# ML estimates

CoSc2TiO6 (R3) was studied in ML-HSE06, on the structure from r2SCAN+U, where its electronic permittivity equals 4.59.